crystal & theory & remark & n-type barrier height [eV] \\
\hline
Zr/ZnO(000$\bar{1}$) Schottky junction & ML-r2SCAN with HSE06 band edges & this method failed a lab check & -0.1 \\
ScPd$_{3}$/α-Ga$_{2}$O$_{3}$(0001) Schottky junction & ML-r2SCAN with HSE06 band edges & this method failed a lab check & 0.4 \\
Pd$_{5}$B$_{2}$/F-terminated diamond(111) Schottky junction & ML-r2SCAN with HSE06 band edges & this method failed a lab check & 0.8 \\
NbSi2 on GaN(10-10) & ML-r2SCAN with HSE06 band edges & this method failed a lab check & 0.7 \\